However they are worded, all statements below give machine-learned estimates of the named method's results, not calculations or measurements. Some random noise has been added.

For Se substituting for Ge as a nearest neighbour of a single N interstitial in SiGe (remark: all defects neutral), the pair binding energy expected from estimated HSE06 is 2.0 eV.
In the case of Ag(001) on wurtzite-type ZnO(10-10) with 5.0 N atoms per square nanometre between them (remark: this method failed a lab check: a work of adhesion's change between two substrates), the impurity-modified work of separation from estimated r2SCAN+rVV10 is about 0.35 J/m2.
Estimated r2SCAN work of separation for RuAl(110) bonded to YF3(001) (β-YF3 structure) with 8.0 F atoms per square nanometre in between (remark: not checked against measurements): 0.3 J/m2.
For interstitial Mn at the buried interface of CoSi (FeSi type)-covered Ge(111) (remark: an idealized interface), we find the estimated r2SCAN segregation energy (energy change on moving the dopant from inside the semiconductor to its most stable interface site) to be -2.80 eV.
Entry for a single Ag interstitial at the interface between ErBi and Si(111) (remark: an idealized interface): estimated r2SCAN interface segregation energy = about -2.93 eV.
Estimated r2SCAN | S on a host lattice site at the interface of Ge(111) with an overlayer of Bi (arsenic type) (remark: an idealized interface) | segregation energy (minimum dopant energy over interface sites minus its energy within the semiconductor) | -1.75 eV
Estimated association energy (energy released on pairing, with all species neutral) for monolayer WS2 with Br on the S sublattice sitting right next to a single Mn adatom (estimated HSE06): 2.2 eV.
Turning to the nearest-neighbour pair of the S interstitial and H at an interstitial site in Cu2O (Pn-3m), the estimated HSE06 defect binding energy (pair and separate parts all uncharged, positive means bound) amounts to 2.2 eV.
Checked the estimated r2SCAN bulk-to-interface transfer energy (dopant energy at the best interface site minus that in the semiconductor) for the Sn-on-Ge substitution at the interface of ZrRu (relaxed from COD 1539013) on Ge(110) (remark: an idealized interface) and got -0.7 eV.
In this work, the neutral binding energy (referenced to the two isolated neutral defects, positive if pairing is favoured) for Sn at a site normally held by Ge as a nearest neighbour of an interstitial Mn atom in SiGe, ordered as zinc blende (the real alloy is random) at the estimated HSE06 level is 0.4 eV.
The pairing energy (isolated neutral defects minus neutral pair, positive if bound) obtained with estimated HSE06 for a pair of adjacent defects in BAs (F-43m) comprising a single Sn atom replacing B and interstitial F is 1.5 eV.
The estimated HSE06 value of the binding energy (drop in energy from two distant neutral defects to one neutral pair) for one Sc atom in an interstitial position and an extra Zr atom between lattice sites side by side in SiGe (F-43m) is 1.8 eV.
In the estimated r2SCAN description of interstitial Mo at the interface of Nb3Ga2 on Si(110) (remark: an idealized interface), the bulk-to-interface segregation energy is -3.2 eV.
For one Al atom in an interstitial position trapped by a cluster of one P substituted next to a vacancy in silicon, the attachment energy (one extra neutral interstitial joining a neutral cluster, positive if bound) at the estimated HSE06 level of theory is about 5.9 eV.
